ML-r2SCAN with HSE06 band edges predicts that CaAl2 in contact with GaN(10-10) (remark: this method failed a lab check) has a Φ_Bn of 0.81 eV.
ML-r2SCAN with HSE06 band edges gives GdSi in contact with ZnSe(001) (remark: this method failed a lab check; 4f levels left out) a Φ_Bn of 0.68 eV.
ML-r2SCAN with HSE06 band edges gives TaV2 on InAs(001) (remark: this method failed a lab check) a Φ_Bn of -0.30 eV.
ML-r2SCAN with HSE06 band edges predicts that CoSi2 on AlGaN2(0001) (remark: this method failed a lab check) has a Φ_Bn of 1.44 eV.